Surrogate-model predictions

Within ML-r2SCAN+rVV10, Mo2C(010) on CuBS2(110) (remark: this method failed a lab check: work of separation) is found to have a work of separation (WoS) of 2.39 J/m^2.
monoclinic Al2O3(100) on NiPS3(001) was studied in ML-r2SCAN+rVV10, where its work of separation (WoS) equals 0.36 J/m^2.
Within ML-r2SCAN+rVV10, YZn(100) on PdGa(111) is found to have a work of separation (WoS) of 3.59 J/m^2.
Ti5Te4(100) on YZn(100) was studied in ML-r2SCAN+rVV10, where its work of separation (WoS) equals 1.5 J/m^2.
Within ML-r2SCAN+rVV10, Ti2AlN(0001) on AgInTe2(110) (remark: this method failed a lab check: work of separation) is found to have a work of separation (WoS) of 2.51 J/m^2.
Within ML-r2SCAN+rVV10, Pmmn Cu3Al(001) on P6/mmm AlB2(10-11) is found to have a work of separation (WoS) of 2.6 J/m^2.
WSi2(101) on Cu2SnS3(010) was studied in ML-r2SCAN+rVV10 (remark: this method failed a lab check: work of separation), where its work of separation (WoS) equals 1.85 J/m^2.
Within ML-r2SCAN+rVV10, NbB(111) on CaMg2Bi2(10-11) (remark: this method failed a lab check: work of separation) is found to have a work of separation (WoS) of 1.69 J/m^2.
Within ML-r2SCAN+rVV10, bcc W(111) on SrTiO3(110) (remark: this method failed a lab check: work of separation) is found to have a work of separation (WoS) of 2.08 J/m^2.
Na(100) on TaN(11-20) [P-6m2] was studied in ML-r2SCAN+rVV10, where its work of separation (WoS) equals 1.44 J/m^2.
CrO2(110) on AgCoO2(10-10) was studied in ML-r2SCAN+rVV10 (remark: this method failed a lab check: work of separation), where its work of separation (WoS) equals 1.16 J/m^2.
LiTl(100) on TaTe4(100) was studied in ML-r2SCAN+rVV10, where its work of separation (WoS) equals 1.24 J/m^2.
Pnma Ni3B(010) on P63/mmc TaS2(0001) was studied in ML-r2SCAN+rVV10, where its work of separation (WoS) equals 2.24 J/m^2.
LiGa(110) on CdSnAs2(110) was studied in ML-r2SCAN+rVV10 (remark: this method failed a lab check: work of separation), where its work of separation (WoS) equals 1.57 J/m^2.
P63/mmc Mo2GaC(0001) on Fd-3m HfMo2(111) was studied in ML-r2SCAN+rVV10, where its work of separation (WoS) equals 6.32 J/m^2.
Ag(110) on CdAs2(100) was studied in ML-r2SCAN+rVV10 (remark: this method failed a lab check: work of separation), where its work of separation (WoS) equals 1.23 J/m^2.